# A fitted model's guesses (not simulated directly)

Within ML-r2SCAN+rVV10, Sr6BiSb2P in No. 14 is found to have a mh of 2.2 mₑ.